ML-r2SCAN+rVV10 predicts that Co$_2$MnSi(110) (Fm$\bar{3}$m) deposited on NaInSe$_2$(01$\bar{1}$2) (R$\bar{3}$m), lattice match 3 (remark: this method failed a lab check) has a work of separation (WoS) of 1.38 J/m2.
ML-r²SCAN gives Mn3Ga3Fe3Ru2Rh9 (space group Cm) a shear modulus G of 94 GPa.
ML-r²SCAN gives a (010)-oriented ScTi$_5$N$_6$ surface (space group C2/m, monoclinic) an E$_{vac}$ − E$_F$ of 2.82 eV.
ML-HSE06 with spin–orbit coupling predicts that the junction between In$_{0.8125}$Ga$_{0.1875}$As$_{0.0625}$P$_{0.9375}$ and Cd$_{0.4375}$Mg$_{0.5625}$S on a (001) GaAs substrate (remark: this method failed a lab check) has a conduction band offset E$_c$(Cd$_{0.4375}$Mg$_{0.5625}$S) − E$_c$(In$_{0.8125}$Ga$_{0.1875}$As$_{0.0625}$P$_{0.9375}$) of 0.18 eV.
ML-HSE06 predicts that SrCa$_7$Pu$_2$Mn$_8$Bi$_{14}$O$_{48}$ (space group R$\bar{3}$, rhombohedral) has a predicted bandgap energy of 2.01 eV.
ML-r2SCAN+rVV10 gives SiB$_{4.9}$C$_{3.3}$N$_{0.8}$ glass (2.921 g/cm3) (remark: a learned potential made the glass) an elastic modulus of 401 GPa.
ML-HSE06 with spin–orbit coupling predicts that Si0.28125Ge0.71875/Si0.59375Ge0.3125Sn0.09375 on Ge(110) (remark: this method failed a lab check) has a valence band offset E$_v$(Si$_{0.28125}$Ge$_{0.71875}$) − E$_v$(Si$_{0.59375}$Ge$_{0.3125}$Sn$_{0.09375}$) of 0.13 eV.
ML-r2SCAN with hybrid band edges gives the Hf$_{0.6}$P$_{0.4}$O$_{2.2}$–gallium nitride interface (remark: a learned potential made the glass; this method failed a lab check) a ΔE$_c$ (Hf$_{0.6}$P$_{0.4}$O$_{2.2}$ relative to GaN) of 3.08 eV.